| Crystal | Space group | Method | Reflectance at a wavelength of 450 nm [%] |
|---|---|---|---|
| BaAuGa3 | Cmcm | ML-DFT (r2SCAN) | 49.6 |
| Pd3ZnIn3 | R-3m | ML-DFT (r2SCAN) | 41.1 |